README: all listed values are machine-learned estimates of what the stated method would give and should not be cited as calculations or measurements. Some random noise has been added.

For the Na$_\text{Si}$-O$_\text{Si}$ complex in diamond cubic silicon (Fd$\bar{3}$m, no. 227), the ML-predicted HSE06 binding energy E$_{b}$ (positive means attraction) for neutral defects is about 3.36 eV.
As for an overlayer of CuAu (101) on MoB (112) with Mn at an areal density of 2.6 nm^-2 at the buried interface (remark: not checked against measurements), the relaxed separation work (lower of the values for leaving the impurity on the film or on the substrate) with ML-predicted r2SCAN comes out at about 2.5 J/m2.
Turning to an extra Ta atom between lattice sites at the Si (111) face beneath a layer of PdGe (remark: an idealized interface), the ML-predicted r2SCAN dopant segregation energy (best interface site relative to the semiconductor interior, negative if the interface is preferred) amounts to about -2.0 eV.
For an extra Ru atom between lattice sites placed at the NiSb (NiAs type)-on-Si (001) interface (remark: an idealized interface), ML-predicted r2SCAN gives the interface segregation energy (lowest-energy interface site minus semiconductor bulk site) as about -3.04 eV.
According to ML-predicted r2SCAN, the interfacial segregation energy (energy at the preferred interface site, taking the semiconductor interior as zero) for a single Li interstitial at the plane of contact between Pd (fcc) and SiGe (001) (remark: an idealized interface) equals -0.8 eV.
